Surrogate-model predictions

Formula; Space group; Case; Theory; Result
HfO2; Pca21; Mo atom occupying a Hf site paired with a Na interstitial; ML-estimated HSE06; reaction energy gain for Mo_Hf(+1) + Na_i(+1) → Mo_Hf–Na_i(+2) 0.01 eV
CaF2; Fm-3m; Li_Ca-Ti_Ca pair; estimated HSE06; association energy for Li_Ca(0) + Ti_Ca(+2) → Li_Ca–Ti_Ca(+2) 0.45 eV
monoclinic ZrO2; -; complex of Se replacing an O atom and Zn on the Zr site; ML-predicted HSE06; binding energy evaluated at the conduction band's bottom 1.04 eV
3C-SiC; F-43m; B_Si substitutional defect adjacent to an extra F atom between lattice sites; ML-HSE06; binding energy (positive if they attract) (B_Si(-1) + F_i(-1) → B_Si–F_i(-2)) -0.52 eV